Surrogate-model predictions

- 4H-SiC, substitutional Sn on the Si sublattice paired with a Li_i interstitial: ML-predicted HSE06 (remark: shallow levels aren't counted) depth of the +1/-1 level below the CBM 0.12 eV
- Hf0.5Zr0.5O2 in hafnia's polar orthorhombic form, with Hf and Zr in alternate (001) planes, complex of a Se atom occupying an O site and a F interstitial: estimated HSE06 binding energy when E_F lies at mid-gap 0.48 eV
- cubic GaAs, B-on-Ga substitution in the first coordination shell of the Be_Ga substitutional defect: ML-predicted HSE06 pair binding energy (B_Ga(0) + Be_Ga(-1) → B_Ga–Be_Ga(-1)) -0.07 eV
- monoclinic HfO2 (P21/c), nearest-neighbour configuration of a single Y atom replacing Hf and an extra Fe atom between lattice sites: estimated HSE06 (remark: shallow levels aren't counted) 0/-1 level relative to the VBM 3.88 eV
- tetragonal ZrO$_2$ (P4$_2$/nmc), diffusion of interstitial vanadium, q=+3: ML-predicted DFT (r2SCAN) migration barrier 2.23 eV
- θ-Al2O3, Ba on Al's site next to Hf on Al's site: ML-predicted HSE06 pair binding energy at total charge -2 0.06 eV
- zinc-blende GaP (F-43m), complex of Cl on the P site and substitutional Na on the Ga sublattice: ML-estimated HSE06 (remark: shallow levels aren't counted) thermodynamic 0/-1 level above the valence band 2.1 eV
- wurtzite AlN (P63mc), B on Al's site next to Fe on Al's site: ML-predicted HSE06 (remark: shallow levels aren't counted) transition level above valence band (0/-1) 3.3 eV
- Ru (P63/mmc), Al migration by the vacancy mechanism, hcp, on Ru's site, paired with a vacancy of Ru: ML-predicted r2SCAN migration barrier 2.1 eV
- beta-Ga2O3 (C2/m), Al on Ga's site next to interstitial N: ML-predicted HSE06 binding energy (attraction positive) for Al_Ga(0) + N_i(0) → Al_Ga–N_i(0) 0.06 eV
- silicon, Zn_Si substitutional defect with the N interstitial as its nearest neighbour: ML-estimated HSE06 complex binding energy for total charge 0 1.55 eV
- hafnon, HfSiO4, Ge on the Si site paired with Mn in place of one Si atom: ML-predicted HSE06 E_B (neutral) 0 eV